A fitted model's guesses for real and hypothetical materials (not first-principles results):

Compound, Functional, Remark, Interface separation energy [J/m^2]
Rh(001) on Li2O(110) (antifluorite structure), ML-r2SCAN+rVV10, this method failed a lab check, 1.56
iron(110) on an yttrium orthosilicate (001) substrate, ML-r2SCAN+rVV10, this method failed a lab check, 1.30
tin(100) on an aluminum fluoride (10−10) substrate, ML-r2SCAN+rVV10, this method failed a lab check, 0.19
copper(111) on a TiSi-terminated pentatitanium trisilicide (0001) substrate, ML-r2SCAN+rVV10, this method failed a lab check, 3.13
CuZn(110) on a B-terminated dimolybdenum boride (001) substrate, ML-r2SCAN+rVV10, this method failed a lab check, 3.23
copper(001) on a hafnium silicate (100) substrate, ML-r2SCAN+rVV10, this method failed a lab check, 0.92
osmium(0001) on a lithium phosphate (010) substrate, ML-r2SCAN+rVV10, this method failed a lab check, 0.76
osmium(0001) on a B-terminated ditantalum boride (001) substrate, ML-r2SCAN+rVV10, this method failed a lab check, 5.55
Os(0001) on ScN(001) (rock salt structure), ML-r2SCAN+rVV10, this method failed a lab check, 2.07
palladium(111) on a 4H-structured silicon carbide (11−20) substrate, ML-r2SCAN+rVV10, this method failed a lab check, 3.46
palladium(111) on a lithium gallate (100) substrate, ML-r2SCAN+rVV10, this method failed a lab check, 1.81
CuAu(101) on Li2O(110) (antifluorite structure), ML-r2SCAN+rVV10, this method failed a lab check, 1.01